Q: What does ML-DFT (r2SCAN) give for Cd2MoO4(TeO3) (No. 4)?
A: The square of the maximum thickness-mode electromechanical coupling factor is 2.52 %.

Q: What does ML-DFT (r2SCAN) give for yttrium aluminum borate (No. 6)?
A: The absolute value of the hydrostatic piezoelectric charge coefficient is 0.52 pC/N.